# Predictions of a model fitted to DFT for real and hypothetical materials (not calculations)

With ML-r²SCAN, we obtain for a (112̄0)-oriented Li₂BC surface [R3m] a vacuum work function of 2.79 eV. Calculations on NbTl₃S₄ [Fdd2] (at T = 300 K) with ML-r²SCAN+rVV10 yield a lattice thermal conductivity κ_pure of isotopically pure material of 0.34 W/(m K).